Compound, Symmetry, System, Method, Remark, Result
Bi24V2O41, P222, Lu on V's site, "an ML model of the study of a defect (r2SCAN, against HSE06's band edges)", further charges may be stable, "defect's formation energy in mid-gap, under the growth that favours it 1.39 eV"
Ba8Sc8O19 (barium scandium oxide), Cm, "Ba vacancy, in the growth that favours it most", ML-r2SCAN with HSE06 band edges, further charges may be stable, formation energy with Fermi level in mid gap 0.11 eV
MgHgS2 (magnesium mercury sulfide), I-42d, "interstitial Mg, in the growth that favours it most", ML-r2SCAN+rVV10 with HSE06 band edges, further charges may be stable, formation energy with Fermi level in mid gap 1.18 eV
SrB2C2, I4/mcm, "B vacancy, in the growth that favours it most", ML-r2SCAN with HSE06 band edges, further charges may be stable, formation energy with Fermi level in mid gap 3.00 eV
HgGa4As4Se, R3m, "substitutional Mg on the Ga site, in the growth that favours it most", ML-r2SCAN+rVV10 with HSE06 band edges, further charges may be stable, formation energy with Fermi level in mid gap 1.27 eV
Tb4Fe2O9, P21/c, "interstitial H, in the growth that favours it most", ML-r2SCAN with HSE06 band edges, further charges may be stable, formation energy with Fermi level in mid gap 0.53 eV
trimagnesium diborate, Pnnm, "substitutional Cr on the Mg site, in the growth that favours it most", ML-r2SCAN with HSE06 band edges, further charges may be stable, formation energy with Fermi level in mid gap 0.41 eV
chalcopyrite copper indium ditelluride, -, "interstitial Te, in the growth that favours it most", ML-r2SCAN+rVV10 with HSE06 band edges, further charges may be stable, formation energy with Fermi level in mid gap 2.20 eV
Hg2InGa2AlS8, C2, "substitutional Nb on the In site, in the growth that favours it most", ML-r2SCAN with HSE06 band edges, further charges may be stable, formation energy with Fermi level in mid gap 1.15 eV
Cu2MgSiSeS3, Cm, "As on S's site, in the growth that favours it most", ML-r2SCAN with HSE06 band edges, further charges may be stable, formation energy with Fermi level in mid gap 0.91 eV
ruthenium monosilicide, P213, "substitutional As on the Si site, in the growth that favours it most", ML-r2SCAN with HSE06 band edges, further charges may be stable, formation energy with Fermi level in mid gap 0.73 eV
GaAl3N4 (gallium aluminum nitride), Pm, "substitutional Mg on the Al site, in the growth that favours it most", ML-r2SCAN with HSE06 band edges, further charges may be stable, formation energy with Fermi level in mid gap 0.55 eV
Sr3AlAs3 (strontium aluminum arsenide), Cmce, substitutional Si on the As site, "an ML model of the study of a defect (r2SCAN+rVV10, against HSE06's band edges)", further charges may be stable, "defect's formation energy in mid-gap, under the growth that favours it 1.08 eV"
IrAlTe2, I-42d, "interstitial Ir, in the growth that favours it most", ML-r2SCAN+rVV10 with HSE06 band edges, further charges may be stable, formation energy with Fermi level in mid gap 2.31 eV
Fe2Ga2Se5 (iron gallium selenide), C2/m, "interstitial Ga, in the growth that favours it most", ML-r2SCAN+rVV10 with HSE06 band edges, further charges may be stable, formation energy with Fermi level in mid gap 1.61 eV
CaSi7N10, Pc, "interstitial N, in the growth that favours it most", ML-r2SCAN with HSE06 band edges, further charges may be stable, formation energy with Fermi level in mid gap 4.02 eV